Rough figures, taken from calculations and perturbed at random

compound & space group & system & theory & remark & result \\
\hline
bixbyite In2O3 & Ia-3 & C substituting for O directly beside the Ti_In substitutional defect & approximate HSE06 & - & neutral complex dissociation energy -0.08 eV \\
sinoite (Si2N2O) & - & B on Si's site next to O on N's site & approximate HSE06 & - & binding energy for B_Si(-1) + O_N(+1) → B_Si–O_N(0) 2.17 eV \\
monoclinic Ga2O3 & - & complex of Cl substituting for O and In on the Ga sublattice at nearest-neighbour separation & approximate HSE06 & - & binding energy (positive if they attract) (Fermi level at the conduction band's bottom) -0.01 eV \\
Ge-I & - & C_Ge-Si_Ge complex & approximate HSE06 & - & binding energy (positive if they attract) (between neutral defects) 0.16 eV \\
4H-SiC & - & nearest-neighbor pair of a vacant Si site and a F atom occupying a C site & approximate HSE06 & v_Si can rearrange into a lower defect & pair binding energy (F_C(+2) + v_Si(0) → F_C–v_Si(+2)) 4.36 eV \\
wurtzite AlN & P63mc & complex of Ga substituting for Al and a missing N atom & approximate HSE06 & - & binding energy (positive if they attract) (Ga_Al(0) + v_N(-2) → Ga_Al–v_N(-2)) 1.42 eV \\
alpha-quartz SiO2 & - & Hf_Si-N_O complex & approximate HSE06 & Hf_Si–N_O(+3) may not be converged & binding energy associated with Hf_Si(0) + N_O(+1) + 2 h⁺ → Hf_Si–N_O(+3) 1.75 eV \\
litharge-type SnO & - & F_O substitutional defect directly beside the Sn vacancy & approximate HSE06 & - & energy released by the reaction F_O(+1) + v_Sn(-2) → F_O–v_Sn(-1) 0.82 eV \\